ML-r²SCAN with HSE06 band edges gives the point defect F_O in In₃PO₄ (P6₃) (in the growth environment that most promotes this defect) (remark: further charges may be stable) a formation energy with Fermi level in mid gap of 1.11 eV.